ML-DFT (r2SCAN) gives Ca₈Si₃Ge₄TePt₈ [Cm, monoclinic] a Pugh's ductility index (B/G) of 2.0. ML-r2SCAN+rVV10 predicts that POF3 [Pnma] has a Pugh's ductility index (B/G) of 1.7.